Estimated by a model fitted to DFT

* fluorite CeO2, complex of C on the O site and N in an interstitial position: ML-estimated HSE06 binding energy of the complex (positive means attraction) for (C_O–N_i)′ from C_O^× + N_i′ 1.61 eV
* β-Si3N4, complex of Hf on the Si site and Re on the Si site: surrogate HSE06 binding energy of the complex (positive means attraction) for (Hf_Si–Re_Si)′ from Hf_Si^× + Re_Si′ 0.73 eV
* alpha-Al2O3, complex of Cu in an interstitial position and Na in an interstitial position: surrogate HSE06 binding energy of the complex (positive means attraction) for (Cu_i–Na_i)^× from Cu_i′ + Na_i^• 1.29 eV
* monoclinic HfO2 in P21/c, Mn on Hf's site next to Ti on Hf's site: ML-predicted HSE06 binding energy of the complex (positive means attraction) for (Mn_Hf–Ti_Hf)^•• from Mn_Hf^•• + Ti_Hf^× 0.16 eV